Estimates for ideal, clean interfaces

- VNi3 (101) grown on Ta2Ni (110): surrogate r²SCAN+rVV10 interfacial work of separation 5.54 J/m²
- Nb3Al2C (100) grown on ZnSiN2 (010): surrogate r²SCAN+rVV10 (remark: this method failed a lab check: work of separation) interfacial work of separation 2.86 J/m²
- Sm (0001) grown on ZnGeP2 (101): surrogate r²SCAN+rVV10 (remark: this method failed a lab check: work of separation) interfacial work of separation 2.38 J/m²
- Pd13Te3 (111) grown on Sb2Te3 (0001): surrogate r²SCAN+rVV10 (remark: this method failed a lab check: work of separation) interfacial work of separation 1.6 J/m²
- hexagonal Co (0001) grown on La2BiO2 (103): surrogate r²SCAN+rVV10 interfacial work of separation 1.72 J/m²
- Pn-3m SiC2N4(111) on P-3m1 CaMg2Sb2(0001): surrogate r²SCAN+rVV10 interfacial work of separation 1.14 J/m²
- Hf3Ge2 (110) grown on InTaO4 (110): surrogate r²SCAN+rVV10 (remark: this method failed a lab check: work of separation) interfacial work of separation 3.14 J/m²
- TbAs (100) grown on Cu3TaTe4 (100): surrogate r²SCAN+rVV10 (remark: this method failed a lab check: work of separation) interfacial work of separation 0.85 J/m²
- Tm (0001) grown on Li2Se (111): surrogate r²SCAN+rVV10 (remark: this method failed a lab check: work of separation) interfacial work of separation 0.8 J/m²
- BP (110) grown on CuAlSe2 (110): surrogate r²SCAN+rVV10 interfacial work of separation 1.19 J/m²
- NdRhO3 (011) grown on YPO4 (110): surrogate r²SCAN+rVV10 interfacial work of separation 1.47 J/m²
- Nb (110) grown on Y2GeO5 (20-1): surrogate r²SCAN+rVV10 (remark: this method failed a lab check: work of separation) interfacial work of separation 2.19 J/m²